Approximate values from a learned model for materials that may not exist (not calculations).

Calculations on ordered Hf0.5Zr0.5Os2 (P63mc, hexagonal) with ML-r2SCAN yield an elastic constant C11 of 399 GPa.